Note: every value here is a machine-learned estimate of the named method's result; none was calculated or measured. Some random noise has been added.

For the (Cu_i–V_Ge) defect complex in tetragonal GeO2, we find the estimated HSE06 binding energy of the complex (positive = bound) for neutral defects to be 8.7 eV.
This section concerns the S interstitial next to an As vacancy in cubic boron arsenide, whose binding energy (positive if bound) for neutral defects in estimated HSE06 is 7.5 eV.
Note that the estimated HSE06 complex binding energy (neutral pair from neutral constituents, positive means attraction) for Br on the S site paired with a Cu interstitial (Br$_{\mathrm{S}}$–Cu$_{\mathrm{i}}$) in tungstenite (WS$_2$) (#194) is 0.84 eV.
Entry for a C dopant on an O site neighboring a Ti dopant on an Al site in corundum (Al2O3): estimated HSE06 pair binding energy (neutral defects, energy released on pairing) = about 4.8 eV.
We consider a vanadium atom occupying an indium lattice site next to iron at an interstitial site in CuAu-type In0.5Ga0.5As (ordered mixed crystal), for which the estimated HSE06 binding energy of the complex for neutral pair from neutral constituents (energy cost of separating the pair) is 1.3 eV.
The estimated HSE06 result for the binding energy (positive if they attract) (between neutral defects) of interstitial H next to interstitial Ta in zinc-blende ZnS (F-43m) is 2.5 eV.
Checked the estimated HSE06 pairing energy (neutral defects, isolated defects minus complex) for Zr on B's site next to interstitial Al in cubic BAs (F-43m) and got 1.9 eV.
The predicted binding energy (positive if they attract) (between neutral defects) for the Ru interstitial next to Li replacing Al in zinc-blende aluminium arsenide, using estimated HSE06, is 2.86 eV.
System: the vanadium interstitial complexed with substitutional Br on the N site in wurtzite GaN; functional: estimated HSE06; binding energy (positive if they attract) (between neutral defects): -0.4 eV.
Note that the estimated HSE06 binding energy (positive if they attract) (between neutral defects) for a substitutional Bi impurity at the N site next to a substitutional Ta impurity at the N site (BiN–TaN) in sinoite (Si2N2O) is about 1.42 eV.
